Values estimated by a neural network for known or invented materials (not calculations):

Ga(SeO4)F (P-1), (001) surface, from the bulk band edges by ML-r²SCAN → ionization potential 10.06 eV
amorphous Ge28Ga27S45 by ML-r²SCAN+D3 (remark: a learned potential made the glass) → estimated gap without tail states 1.74 eV